Predictions of a model fitted to DFT for possibly hypothetical materials (not simulated directly)

We ran ML-r²SCAN with HSE06 band edges on a Zn_Cu center in cubic Cu3NbS4 (P-43m, no. 215) (at the chemical potential limit most favorable to the defect) (remark: further charges may be stable) and found that its formation energy for E_F in the middle of the band gap is 1.19 eV. When a Vac_Hf center in rhombohedral HfNb3O6 (R-3, no. 148) (at the chemical potential limit most favorable to the defect) is calculated with ML-r²SCAN with HSE06 band edges (remark: further charges may be stable), the formation energy for E_F in the middle of the band gap is 4.40 eV. When a S_Rh center in monoclinic SrScRhS4 (P21/m, no. 11) (at the chemical potential limit most favorable to the defect) is calculated with ML-r²SCAN+rVV10 with HSE06 band edges (remark: further charges may be stable), the formation energy for E_F in the middle of the band gap is 1.71 eV. We ran an ML model of the study of a defect (r²SCAN, against HSE06's band edges, with one trapped carrier's self-interaction removed) on a Ti_Hf center in orthorhombic Ca2HfO4 (Pbam, no. 55) (remark: further charges may be stable) and found that its defect formation energy (DFE) with E_F at the center of the band gap, under defect-favoring growth conditions is 0.68 eV. We ran ML-r²SCAN with HSE06 band edges on a Vac_Se center in tetragonal La2Ag2O2TeSe (P4mm, no. 99) (at the chemical potential limit most favorable to the defect) (remark: further charges may be stable) and found that its formation energy for E_F in the middle of the band gap is 1.72 eV. We ran an ML model of the study of a defect (r²SCAN, against HSE06's band edges) on a Ga_i center in tetragonal Al2CTe (I-42d, no. 122) (remark: further charges may be stable) and found that its defect formation energy (DFE) with E_F at the center of the band gap, under defect-favoring growth conditions is 2.78 eV. When Mn on Cu's site in CuInS2 (I-42d) (in the growth that favours it most) is calculated with ML-r²SCAN with HSE06 band edges (remark: further charges may be stable), the formation energy for E_F in the middle of the band gap is -0.13 eV. We ran ML-r²SCAN with HSE06 band edges on an Ag_Cu center in orthorhombic AgCu2PS4 (Pmn21, no. 31) (at the chemical potential limit most favorable to the defect) (remark: further charges may be stable) and found that its formation energy for E_F in the middle of the band gap is 0.11 eV. When a Li_i center in monoclinic Ca6Bi2AsP (P21/c, no. 14) (at the chemical potential limit most favorable to the defect) is calculated with ML-r²SCAN+rVV10 with HSE06 band edges (remark: further charges may be stable), the formation energy for E_F in the middle of the band gap is 0.40 eV. We ran an ML model of the study of a defect (r²SCAN, against HSE06's band edges) on a H_i center in triclinic Sc4Sn3O12 (P-1, no. 2) (remark: further charges may be stable) and found that its defect formation energy (DFE) with E_F at the center of the band gap, under defect-favoring growth conditions is 0.16 eV. When a H_i center in orthorhombic Sr3BAs3 (Cmce, no. 64) (at the chemical potential limit most favorable to the defect) is calculated with ML-r²SCAN+rVV10 with HSE06 band edges (remark: further charges may be stable), the formation energy for E_F in the middle of the band gap is 1.05 eV. We ran ML-r²SCAN with HSE06 band edges on a B_S center in orthorhombic Ag2CdGeS4 (Pmn21, no. 31) (at the chemical potential limit most favorable to the defect) (remark: further charges may be stable) and found that its formation energy for E_F in the middle of the band gap is 3.57 eV. When a Ti_Si center in tetragonal MgCdSi2P4 (I-4, no. 82) is calculated with an ML model of the study of a defect (r²SCAN, against HSE06's band edges) (remark: further charges may be stable), the defect formation energy (DFE) with E_F at the center of the band gap, under defect-favoring growth conditions is 1.45 eV. When a Br_i center in cubic Ca3BiN (Pm-3m, no. 221) (at the chemical potential limit most favorable to the defect) is calculated with ML-r²SCAN with HSE06 band edges (remark: further charges may be stable), the formation energy for E_F in the middle of the band gap is 3.70 eV. When an As_S center in orthorhombic CuGaSeS (I212121, no. 24) is calculated with an ML model of the study of a defect (r²SCAN, against HSE06's band edges) (remark: further charges may be stable), the defect formation energy (DFE) with E_F at the center of the band gap, under defect-favoring growth conditions is 0.55 eV. We ran ML-r²SCAN with HSE06 band edges on Te vacancy in LiYTe2 (P-3m1) (in the growth that favours it most) (remark: further charges may be stable) and found that its formation energy for E_F in the middle of the band gap is 0.72 eV. We ran an ML model of the study of a defect (r²SCAN, against HSE06's band edges) on a Ti_Ga center in YGG (Y3Ga5O12) (remark: further charges may be stable) and found that its defect formation energy (DFE) with E_F at the center of the band gap, under defect-favoring growth conditions is -1.03 eV. We ran ML-r²SCAN+rVV10 with HSE06 band edges on a Vac_Te center in monoclinic Sr2GeTe2S2 (P21/m, no. 11) (at the chemical potential limit most favorable to the defect) (remark: further charges may be stable) and found that its formation energy for E_F in the middle of the band gap is 0.91 eV. When interstitial Hg in MgHg3Se4 (P-43m) (in the growth that favours it most) is calculated with ML-r²SCAN+rVV10 with HSE06 band edges (remark: further charges may be stable), the formation energy for E_F in the middle of the band gap is 0.37 eV. We ran ML-r²SCAN+rVV10 with HSE06 band edges on interstitial H in KTbS2 (R-3m) (in the growth that favours it most) (remark: further charges may be stable) and found that its formation energy for E_F in the middle of the band gap is 1.68 eV. We ran an ML model of the study of a defect (r²SCAN+rVV10, against HSE06's band edges, with one trapped carrier's self-interaction removed) on a N_Se center in cubic Cd3BeSe4 (P-43m, no. 215) (remark: further charges may be stable) and found that its defect formation energy (DFE) with E_F at the center of the band gap, under defect-favoring growth conditions is 3.02 eV. When an Au_i center in monoclinic Zn4Ga3Al5O16 (P2, no. 3) is calculated with an ML model of the study of a defect (r²SCAN, against HSE06's band edges) (remark: further charges may be stable), the defect formation energy (DFE) with E_F at the center of the band gap, under defect-favoring growth conditions is 6.38 eV. We ran ML-r²SCAN+rVV10 with HSE06 band edges on a Mg_Y center in rhombohedral Tl4Ce3YS8 (R-3m, no. 166) (at the chemical potential limit most favorable to the defect) (remark: further charges may be stable) and found that its formation energy for E_F in the middle of the band gap is -0.03 eV. When a Se_Te center in orthorhombic SrY2Te4 (Pnma, no. 62) (at the chemical potential limit most favorable to the defect) is calculated with ML-r²SCAN with HSE06 band edges (remark: further charges may be stable), the formation energy for E_F in the middle of the band gap is 0.20 eV.